Surrogate-model predictions

monoclinic HfO2, complex of Y on the Hf site and an extra, interstitial O atom
functional: surrogate HSE06
remark: shallow levels aren't counted
energy of the -1/-3 transition above the valence band top: 2.69 eV